Surrogate-model predictions

surrogate r2SCAN+rVV10 gives a FePt (101)/K2S (111) stack (remark: this method failed a lab check: work of separation) an interface separation energy of 0.4 J m⁻².

surrogate r2SCAN+rVV10 predicts that a PtCoO2 (11-20)/ZrRu (100) stack has an interface separation energy of 4.7 J m⁻².